Estimated by a model fitted to DFT

Task: estimate the surrogate HSE06 result for a complex of an extra, interstitial Cu atom and a Li atom at an interstitial site in wurtzite ZnO (remark: shallow levels aren't counted).
Answer: transition level above valence band (+3/+2) 0.38 eV

Task: estimate the surrogate HSE06 result for the N_O-Fe_i pair in monoclinic HfO2 (remark: shallow levels aren't counted).
Answer: (+2/+1) level measured from the valence band maximum 2.18 eV

Task: estimate the ML-estimated HSE06 result for substitutional Br on the P site directly beside interstitial Cr in zinc-blende GaP (remark: shallow levels aren't counted).
Answer: energy of the +1/0 transition above the valence band top 1.63 eV

Q: What does ML-HSE06 give for W occupying one C site adjacent to C at an interstitial site in 4H-SiC in P63mc (remark: shallow levels aren't counted)?
A: The +2/+1 thermodynamic level (from VBM) is 1.01 eV.

Task: estimate the ML-HSE06 result for a Ca atom occupying a Ga site paired with substitutional N on the Ga sublattice in wurtzite GaN (remark: shallow levels aren't counted).
Answer: +1/0 ionization level above the VBM 1.36 eV

Q: What does ML-HSE06 give for a missing In atom paired with an O interstitial in zinc-blende InP (remark: shallow levels aren't counted)?
A: The 0/-1 ionization level above the VBM is 0.7 eV.

Task: estimate the ML-estimated HSE06 result for Ge in place of one Si atom paired with interstitial Li in α-quartz SiO2 (remark: shallow levels aren't counted).
Answer: energy of the +1/-1 transition above the valence band top 5.45 eV

Q: What does estimated HSE06 give for Te on O's site next to interstitial Cu in C-type Sc2O3 (remark: shallow levels aren't counted)?
A: The thermodynamic +6/+4 level above the valence band is 0.54 eV.

Q: What does ML-HSE06 give for Ge on Al's site next to Ta on Al's site in wurtzite AlN in P63mc (remark: shallow levels aren't counted)?
A: The transition level for +1/0 relative to the VBM is 3.95 eV.

Task: estimate the ML-estimated HSE06 result for the 1NN complex of a single Be atom replacing Ti with the F-on-O substitution in rutile TiO2 in P42/mnm (remark: shallow levels aren't counted).
Answer: transition level above valence band (+1/-1) 0.66 eV

Task: estimate the estimated HSE06 result for C on O's site next to Li on Al's site in θ-Al2O3 (remark: shallow levels aren't counted).
Answer: transition level above valence band (0/-2) 3.93 eV

Task: estimate the ML-predicted HSE06 result for a zirconium interstitial beside a nitrogen atom occupying an oxygen site in monoclinic ZrO2 (remark: shallow levels aren't counted).
Answer: ε(0/-1) − E_V 4.73 eV

Q: What does ML-HSE06 give for a complex of As in place of one Hf atom and a Zn_Zr substitution in HfZrO4 in Pc (an ordered alloy) (remark: shallow levels aren't counted)?
A: The (+2/+1) level measured from the valence band maximum is 0.43 eV.

Q: What does estimated HSE06 give for Be on In's site next to Zn on In's site in bixbyite In2O3 in Ia-3 (remark: shallow levels aren't counted)?
A: The position of the -1/-2 level above the VBM is 1.73 eV.

Task: estimate the ML-predicted HSE06 result for a pair made of a vanadium interstitial defect and a Na dopant on a Mg site in magnesium oxide (MgO) (remark: shallow levels aren't counted).
Answer: transition level above valence band (+1/0) 4.43 eV

Q: What does ML-predicted HSE06 give for the Re_In-W_In complex in CuAu-I ordered InGaAs2 (an ordered alloy) (remark: shallow levels aren't counted)?
A: The transition level above valence band (+3/+2) is 0.08 eV.

Task: estimate the surrogate HSE06 result for phosphorus at a calcium site paired with a calcium vacancy in fluorite CaF2 (remark: shallow levels aren't counted).
Answer: transition level above valence band (-1/-3) 7.01 eV

Task: estimate the ML-estimated HSE06 result for the nearest-neighbour pair of the B-on-Mo substitution and substitutional P on the S site in molybdenite (MoS2) in P63/mmc (remark: shallow levels aren't counted).
Answer: thermodynamic charge transition level (-2/-3) from the valence band 1.24 eV

Task: estimate the ML-predicted HSE06 result for a complex of hafnium on the tungsten site and a H_i interstitial in 2H-WSe2 (remark: shallow levels aren't counted).
Answer: (0/-1) level measured from the valence band maximum 0.16 eV

Q: What does ML-HSE06 give for the Te_O-N_i pair in hexagonal La2O3 (remark: shallow levels aren't counted)?
A: The thermodynamic +4/+3 level above the valence band is 1.36 eV.

Q: What does estimated HSE06 give for C on the O sublattice directly beside C at a site normally held by O in C-type Y2O3 (remark: shallow levels aren't counted)?
A: The thermodynamic -2/-4 level above the valence band is 5.18 eV.

Task: estimate the ML-predicted hybrid DFT (HSE06) result for a complex of a vanadium substitutional on germanium and a vacancy on the silicon sublattice in zinc blende SiGe in F-43m (an ordered alloy) (remark: shallow levels aren't counted).
Answer: (2-/-) level relative to the valence band maximum 0.74 eV

Q: What does ML-estimated HSE06 give for platinum at a silicon site paired with a Cl_i interstitial in silicon (remark: shallow levels aren't counted)?
A: The ε(0/-1) − E_V is 0.93 eV.

Q: What does ML-predicted HSE06 give for the B_C-Fe_i pair in C in Fd-3m (remark: shallow levels aren't counted)?
A: The 0/-1 level, VBM-referenced is 4.83 eV.

Task: estimate the ML-HSE06 result for Ba on Ge's site next to Sb on Ge's site in germanium (remark: shallow levels aren't counted).
Answer: 0/-1 charge-state transition energy above the VBM 0.43 eV

Q: What does ML-HSE06 give for a single C interstitial with an empty Hf lattice site as its nearest neighbour in zircon-type HfSiO4 (remark: shallow levels aren't counted)?
A: The transition level above valence band (-2/-3) is 4.53 eV.

Task: estimate the surrogate HSE06 result for one O atom in an interstitial position directly beside an interstitial C atom in wurtzite BeO (remark: shallow levels aren't counted).
Answer: position of the +4/+2 level above the VBM 0.9 eV

Q: What does estimated HSE06 give for C on the Ga sublattice adjacent to the Nb_Ga substitutional defect in ZB GaAs (remark: shallow levels aren't counted)?
A: The location of ε(+2/+1) above the valence band edge is 0.42 eV.

Task: estimate the ML-HSE06 result for Y on Ga's site next to interstitial H in GaSb-I (remark: shallow levels aren't counted).
Answer: +1/-1 level, VBM-referenced 0.48 eV

Task: estimate the ML-HSE06 result for the W_Ga-H_i complex in β-Ga2O3 (remark: shallow levels aren't counted).
Answer: transition level above valence band (+2/+1) 3.13 eV

Task: estimate the estimated HSE06 result for Nb at a site normally held by Al in the first coordination shell of one Te atom in place of a host As atom in zinc-blende AlAs in F-43m (remark: shallow levels aren't counted).
Answer: +2/+1 ionization level above the VBM 0.55 eV

Q: What does ML-estimated HSE06 give for a nearest-neighbor pair of substitutional gallium on the oxygen sublattice and carbon on the oxygen site in quartz-type GeO2 (remark: shallow levels aren't counted)?
A: The transition level above valence band (+1/0) is 3.51 eV.